crystal; symmetry; theory; predicted energy gap [eV]
WMn4; Cmcm, no. 63; ML-r²SCAN; 0.0
Cs2KCo2Cl8; Cmm2; ML-r2SCAN+U+rVV10; 0.2